Compound & Method & Remark & Work of separation [J/m²] \\
\hline
Nb(111) (Im$\bar{3}$m)/BAs(110) (F$\bar{4}$3m) stack & ML-r2SCAN+rVV10 & this method failed a lab check & 3.09 \\
I-42d CuAlTe2(110) on P63/mmc Co(10-10) & ML-r2SCAN+rVV10 & this method failed a lab check & 2.01 \\
Pm-3m MgPd(111) on Pm-3m ScPd3(111) & ML-r2SCAN+rVV10 & this method failed a lab check & 3.04 \\
Cd(10$\bar{1}$1) (P6$_{3}$/mmc)/WS$_{2}$(0001) (P6$_{3}$/mmc) stack & ML-r2SCAN+rVV10 & this method failed a lab check & 0.42 \\
Cmcm Ta3N5(110) on Pnma YCuS2(100) & ML-r2SCAN+rVV10 & this method failed a lab check & 1.00 \\
InTe(110) (Fm$\bar{3}$m)/V(100) (Im$\bar{3}$m) stack & ML-r2SCAN+rVV10 & this method failed a lab check & 2.61 \\
Bi$_{2}$In$_{4}$S$_{9}$(001) (P2$_{1}$/m)/SrSi$_{6}$N$_{8}$(110) (Imm2) stack & ML-r2SCAN+rVV10 & this method failed a lab check & 1.43 \\
CuCl(110) (F$\bar{4}$3m)/NaScO$_{2}$(10$\bar{1}$4) (R$\bar{3}$m) stack, fit 2 & ML-r2SCAN+rVV10 & this method failed a lab check & 0.55 \\
TaRu(110) (P4/mmm)/Cu$_{3}$Al(001) (Pmmn) stack & ML-r2SCAN+rVV10 & this method failed a lab check & 4.01 \\
P-3m1 Mg3Sb2(0001) on R-3m As(0001) & ML-r2SCAN+rVV10 & this method failed a lab check & 0.53 \\
Ta$_{2}$Si(101) (I4/mcm)/TlCl(110) (Pm$\bar{3}$m) stack & ML-r2SCAN+rVV10 & this method failed a lab check & 1.37 \\
Gd$_{2}$BiO$_{2}$(103) (I4/mmm)/SrMg(100) (Pm$\bar{3}$m) stack & ML-r2SCAN+rVV10 & this method failed a lab check & 1.28 \\
RuB$_{2}$(100) (Pmmn)/MgTe(11$\bar{2}$0) (P6$_{3}$mc) stack & ML-r2SCAN+rVV10 & this method failed a lab check & 1.18 \\
Ta(100) (Im$\bar{3}$m)/MgCO$_{3}$(10$\bar{1}$4) (R$\bar{3}$c) stack & ML-r2SCAN+rVV10 & this method failed a lab check & 0.83 \\
PtAs$_{2}$(110) (Pa$\bar{3}$)/TiO$_{2}$(112) (I4$_{1}$/amd) stack, fit 2 & ML-r2SCAN+rVV10 & this method failed a lab check & 0.56 \\
LaSe(100) (Fm$\bar{3}$m)/NiFe$_{2}$O$_{4}$(100) (Imma) [spinel (110)] stack & ML-r2SCAN+rVV10 & this method failed a lab check & 2.46 \\
P21/m ZrSe3(001) on Fm-3m NaCl(100) & ML-r2SCAN+rVV10 & this method failed a lab check & 0.24 \\
Ag(100) (Fm$\bar{3}$m)/BiVO$_{4}$(010) (C2/c) stack & ML-r2SCAN+rVV10 & this method failed a lab check & 0.78 \\
Nb$_{3}$Sn(111) (Pm$\bar{3}$n)/Ag$_{2}$O(110) (Pn$\bar{3}$m) stack, fit 3 & ML-r2SCAN+rVV10 & this method failed a lab check & 5.00 \\
LuIr$_{2}$(110) (Fd$\bar{3}$m)/TbNiSb(110) (F$\bar{4}$3m) stack & ML-r2SCAN+rVV10 & this method failed a lab check & 3.28 \\
Li(100) (Im$\bar{3}$m)/Cu$_{3}$NbSe$_{4}$(100) (P$\bar{4}$3m) stack & ML-r2SCAN+rVV10 & this method failed a lab check & 1.30 \\
SiC(110) (F$\bar{4}$3m)/InSb(100) (F$\bar{4}$3m) stack & ML-r2SCAN+rVV10 & this method failed a lab check & 1.69 \\
Rb$_{2}$SnCl$_{6}$(111) (Fm$\bar{3}$m)/InPS$_{4}$(100) (I$\bar{4}$) stack & ML-r2SCAN+rVV10 & this method failed a lab check & 0.19 \\
RuS$_{2}$(100) (Pa$\bar{3}$)/BaSe(100) (Fm$\bar{3}$m) stack & ML-r2SCAN+rVV10 & this method failed a lab check & 0.70 \\